These calculated values have been blurred a little, so none is exact.

The approximate r²SCAN functional places the unrelaxed interfacial separation energy per unit area for In3Ca/a-Al2O3 (remark: a learned potential made the glass) at 1.02 J/m^2.
The predicted unrelaxed interfacial separation energy per unit area for largely disordered Sc3Ru/a-Al2O3 (remark: a learned potential made the glass), using approximate r²SCAN, is about 4.5 J/m^2.
Evaluating the unrelaxed separation energy per unit area for the Nb2CS2/single-layer MoTe2 contact with approximate r2SCAN+rVV10 gives about 0.72 J/m^2.
Using approximate r²SCAN, we find that the unrelaxed interfacial separation energy per unit area for crystalline Hf3TaC4/a-HfSiO4, with 7 interfacial O atoms per nm² (remark: a learned potential made the glass) is about 1.22 J/m^2.
We consider Hf3Pt/a-HfO2 (remark: a learned potential made the glass), for which the approximate r²SCAN unrelaxed interfacial separation energy per unit area is about 3.9 J/m^2.
